KTaO3/AgTaO3 on Sr0.5Ca0.5Zr0.25Ti0.75O3(001)
functional: an ML model of a dielectric-dependent hybrid + spin-orbit coupling
remark: this method failed a lab check
ΔE_v (KTaO₃ relative to AgTaO₃): -0.85 eV

junction between LaGaO₃ and BaₓSr₁₋ₓTiO₃ (x = 0.5), coherently strained to (001)-oriented CaSnO₃
functional: an ML model of a dielectric-dependent hybrid + spin-orbit coupling
remark: this method failed a lab check
ΔE_v (LaGaO₃ relative to Ba₀.₅Sr₀.₅TiO₃): -0.34 eV